Machine-learning estimates, not calculations

[ML-r2SCAN+rVV10] Pm-3m SrTl(100) on Imm2 Cu2GeTe3(010): work of separation = 1.53 J m-2
[ML-r2SCAN+rVV10] NiAl(110) on NiSi2(111) (remark: this method has passed no lab check, and failed one on pairs that react): work of separation = 2.47 J m-2
[ML-r2SCAN+rVV10] Fm-3m HoS(100) on I-4 Zr3Te(100): work of separation = 1.74 J m-2
[ML-r2SCAN+rVV10] Pt2Si3(0001)/BaSnO3(110) (remark: this method failed a lab check: work of separation): work of separation = 2.56 J m-2
[ML-r2SCAN+rVV10] P213 PdGa(110) on Pbcn MgNb2O6(010) (remark: this method failed a lab check: work of separation): work of separation = 1 J m-2
[ML-r2SCAN+rVV10] ZnSe(110)/Rb2PbCl6(110): work of separation = 0.2 J m-2
[ML-r2SCAN+rVV10] Pt5Se4(001)/K2PdCl6(100) (remark: this method failed a lab check: work of separation): work of separation = 0.33 J m-2
[ML-r2SCAN+rVV10] LiPd(0001)/Nb3Sn(111): work of separation = 3.59 J m-2
[ML-r2SCAN+rVV10] YB12(110)/GaSb(110) (remark: this method failed a lab check: work of separation): work of separation = 1.64 J m-2
[ML-r2SCAN+rVV10] α-W(110)/Co2MnGe(111): work of separation = 5.16 J m-2
[ML-r2SCAN+rVV10] CoPt(101)/Ba2ZnN2(101) (remark: this method failed a lab check: work of separation): work of separation = 0.85 J m-2
[ML-r2SCAN+rVV10] Ni3C(01-12)/Pt5Se4(001): work of separation = 2.64 J m-2
[ML-r2SCAN+rVV10] NdZn(111)/CaMg2As2(0001) (remark: this method failed a lab check: work of separation): work of separation = 1.38 J m-2
[ML-r2SCAN+rVV10] HoRh(110)/Ca3SnO(110) (remark: this method failed a lab check: work of separation): work of separation = 1.31 J m-2
[ML-r2SCAN+rVV10] NdPt2(100)/CoGe(001): work of separation = 3.35 J m-2
[ML-r2SCAN+rVV10] P63/mcm Ti5Si3(10-10) on Imm2 Cu2GeTe3(010): work of separation = 2.21 J m-2
[ML-r2SCAN+rVV10] Tm(0001)/LiC(101) (remark: this method failed a lab check: work of separation): work of separation = 1.51 J m-2
[ML-r2SCAN+rVV10] Pa-3 MgTe2(110) on Fm-3m TbN(100): work of separation = 0.68 J m-2
[ML-r2SCAN+rVV10] Ir(001) on ZnTiO3(10−14) (remark: this method failed a lab check: a work of adhesion's change between two substrates): work of separation = 1.54 J m-2
[ML-r2SCAN+rVV10] BiOF(001)/Gd3NbO7(010): work of separation = 1.18 J m-2
[ML-r2SCAN+rVV10] R32 Ni3Se2(10-11) on P63/mmc Ti3Al(0001): work of separation = 3.01 J m-2
[ML-r2SCAN+rVV10] ZrMo2(110)/Ir2P(100): work of separation = 6.13 J m-2
[ML-r2SCAN+rVV10] cubic La(100)/FeAl6(001): work of separation = 2.52 J m-2
[ML-r2SCAN+rVV10] NaRhO2(0001)/hexagonal GaN(0001)B: work of separation = 1.91 J m-2
[ML-r2SCAN+rVV10] CoPt(101)/Ag3AsS3(11-20) (remark: this method failed a lab check: work of separation): work of separation = 1.72 J m-2
[ML-r2SCAN+rVV10] B6O(0001)/SmSI(0001): work of separation = 0.49 J m-2
[ML-r2SCAN+rVV10] I4/mmm NbPd3(001) on P4/nmm BaZrN2(001) (remark: this method failed a lab check: work of separation): work of separation = 1.52 J m-2
[ML-r2SCAN+rVV10] Ni2Si(001)/PtCoO2(0001): work of separation = 5.72 J m-2
[ML-r2SCAN+rVV10] Pm-3m TbHg(111) on Fm-3m Ag(111): work of separation = 1.95 J m-2
[ML-r2SCAN+rVV10] Cmc21 HfGeTe4(010) on Pm-3m Na3OCl(110): work of separation = 0.35 J m-2
[ML-r2SCAN+rVV10] P63/mmc Os(10-10) on P6/mmm La10Si8O3(10-10): work of separation = 3.93 J m-2
[ML-r2SCAN+rVV10] Zn(10-10)/PbCl2(100) (remark: this method failed a lab check: work of separation): work of separation = 0.28 J m-2